Q: What does ML-r2SCAN meta-GGA give for Na₂CuF₄ (sodium copper fluoride) (Pnma, orthorhombic) (at 300 K)?
A: The thermal diffusivity α (lattice only) is 0.90 mm²/s.

Task: estimate the ML-r2SCAN+U result for La₃DyFe₄O₁₂ (lanthanum dysprosium iron oxide) (Pm, monoclinic) (at 300 K).
Answer: thermal diffusivity α (lattice only) 1.57 mm²/s

Task: estimate the ML-r2SCAN meta-GGA result for BaCaAs₂O₇ (Pnma, orthorhombic) (at 300 K).
Answer: thermal diffusivity α (lattice only) 0.50 mm²/s

Q: What does ML-r2SCAN+rVV10 give for Cd₂AuAlS₄ (cadmium gold aluminum sulfide) (I-42m, tetragonal) (at 300 K)?
A: The thermal diffusivity α (lattice only) is 0.45 mm²/s.